In place of calculations or measurements, all entries below give a machine-learned model's estimate of what the named method would yield. Some random noise has been added.

When Ca at a substitutional site paired with Fe at a substitutional site in Si-I is treated with surrogate hybrid DFT (HSE06), the pair binding energy (energy released on pairing) for neutral defects is 2.1 eV.
Result for interstitial Ag next to interstitial Hf in diamond cubic Si (Fd-3m), surrogate hybrid DFT (HSE06) level, E_bind for neutral defects (positive if bound): about 0.8 eV.
Result for Co on Si's site next to F on Si's site in zinc-blende SiGe (F-43m, an ordered alloy), surrogate hybrid DFT (HSE06) level, complex binding energy for neutral defects (isolated defects minus complex): 1.62 eV.
Surrogate hybrid DFT (HSE06) interstitial trapping energy (energy before capture minus energy after, neutral charge states throughout) for interstitial platinum added to a dopant-vacancy complex of composition In2V in diamond cubic Si (Fd-3m): 3.2 eV.
Modelling Ag on Ge's site next to interstitial N in zinc-blende SiGe (F-43m, an ordered alloy) with surrogate hybrid DFT (HSE06), one finds that the binding energy (positive if they attract) (between neutral defects) is 1.2 eV.
Note on the Ge3V cluster in diamond cubic Si (Fd-3m) after capturing an extra zinc atom between lattice sites: interstitial binding energy (relative to the existing neutral cluster and a distant neutral interstitial, positive if bound) with surrogate hybrid DFT (HSE06) is about 5.2 eV.
The binding energy (positive if they attract) (between neutral defects) obtained with surrogate hybrid DFT (HSE06) for the (Hfᵢ–Zr_Si) defect complex in silicon-I is 1.3 eV.
The surrogate hybrid DFT (HSE06) interstitial-to-cluster binding energy for a vacancy with one As on neighbouring lattice sites in Si with the Ru_i defect attached (remark: all defects neutral) is about 3.9 eV.
Modelling the dopant-decorated vacancy As2V in diamond cubic Si (Fd-3m) with surrogate hybrid DFT (HSE06), one finds that the full dissociation energy (cost of separating the cluster into a vacancy and individual dopants, all neutral) is 3.2 eV.
Using surrogate hybrid DFT (HSE06), we find that the pairing energy for neutral defects (positive means attraction) for Ru<sub>Ge</sub>-Re<sub>Ge</sub> in diamond-cubic germanium is 0.8 eV.
When an interstitial silver atom neighboring vanadium substituting for silicon in zinc-blende SiGe (alloy in an ordered configuration) is treated with surrogate hybrid DFT (HSE06), the binding energy for neutral defects (positive means attraction) is about 2.3 eV.
Turning to diamond-cubic Ge (Fd-3m) containing an interstitial titanium atom attached to the N3V complex (remark: all defects neutral), the surrogate hybrid DFT (HSE06) binding energy of the added interstitial amounts to 4.0 eV.
The entry for silicon-site copper paired with silicon-site scandium (CuSi–ScSi) in zinc-blende SiGe (alloy in an ordered configuration) records the surrogate hybrid DFT (HSE06) binding energy of the complex for neutral defects (positive if bound) as 0.4 eV.
In surrogate hybrid DFT (HSE06), the binding energy (positive if they attract) (between neutral defects) associated with a gold interstitial neighboring zirconium on the silicon site in zinc-blende SiGe (ordered alloy phase) is 2.5 eV.
Here the binding energy Eb (positive means attraction) for neutral pair from neutral constituents for a defect pair of a substitutional iron impurity at the silicon site and a niobium interstitial defect (Fe_{Si}–Nb_{i}) in zinc-blende Si0.5Ge0.5 (F-43m, cubic, an ordered alloy) is given by surrogate hybrid DFT (HSE06) as 2.5 eV.
